Estimates, from a fitted model

For each compound: ML-estimated enthalpy of formation [eV/atom]; ML-estimated melting temperature [kelvin]; ML-estimated average volume per atom [Å³/atom]
Mn2C3, 0.16 1697 9.08
Se2MoO7, -1.27 748 14.20
Ce2S5, -1.84 1618 22.3
Mg0.75Ni0.25F2, -3.44 1495 10.84
BaEu2O4 (#62), -3.32 2185 16.26
Sr2SbO6, -2.10 1628 13.59
RbTeS5, -0.39 617 27.9
PF4P3, -1.43 348 17.83